Learned estimates of DFT results for materials that may not exist (not first-principles results):

We ran ML-r²SCAN on Ra7H12F2 (P-6) and found that its r2SCAN-calculated gap in the absence of spin-orbit effects is 3.63 eV.

We ran ML-r²SCAN on KYW (I-4) and found that its r2SCAN-calculated gap in the absence of spin-orbit effects is 4.37 eV.

We ran ML-r²SCAN on Se18H4F4P4S4 (P-1) and found that its r2SCAN-calculated gap in the absence of spin-orbit effects is 1.86 eV.

We ran ML-r²SCAN on barium hexafluoroantimonate (C2) and found that its r2SCAN-calculated gap in the absence of spin-orbit effects is 5.93 eV.

We ran ML-r²SCAN on K2CdPH (P2_1/m) and found that its r2SCAN-calculated gap in the absence of spin-orbit effects is 1.91 eV.

When HfZr2Zn3F18 (R-3) is calculated with ML-r²SCAN, the r2SCAN-calculated gap in the absence of spin-orbit effects is 6.29 eV.

When CsCd3Cl7 (C2/m) is calculated with ML-r²SCAN, the r2SCAN-calculated gap in the absence of spin-orbit effects is 3.85 eV.

When Cs3ScSe3 (I4mm) is calculated with ML-r²SCAN, the r2SCAN-calculated gap in the absence of spin-orbit effects is 2.67 eV.

When Rb2LiGaH6 (P-1) is calculated with ML-r²SCAN, the r2SCAN-calculated gap in the absence of spin-orbit effects is 3.79 eV.

We ran ML-r²SCAN on Ga5P3Se3 (Pmm2) and found that its r2SCAN-calculated gap in the absence of spin-orbit effects is 1.01 eV.

We ran ML-r²SCAN on C8H6N6NiZn (C2/c) and found that its r2SCAN-calculated gap in the absence of spin-orbit effects is 3.60 eV.

We ran ML-r²SCAN on Ga(SeO3)Cl (P2_1/m) and found that its r2SCAN-calculated gap in the absence of spin-orbit effects is 4.26 eV.